Neural-network predictions

ML-r²SCAN+rVV10 with HSE06 band edges run on single-layer WSi2N4 in contact with 1T-TaSe2 (remark: this method failed a lab check) finished: electron injection barrier = 2.0 eV
ML-r²SCAN+rVV10 with HSE06 band edges run on monolayer GaS on HfN(100) (remark: this method failed a lab check) finished: electron injection barrier = 0.6 eV
ML-r²SCAN+rVV10 with HSE06 band edges run on single-layer MoS2 in contact with VN (100) (remark: this method failed a lab check) finished: electron injection barrier = 0.2 eV
ML-r²SCAN+rVV10 with HSE06 band edges run on monolayer SnSe2 on 1T-TaSe2 (remark: this method failed a lab check) finished: electron injection barrier = 0.2 eV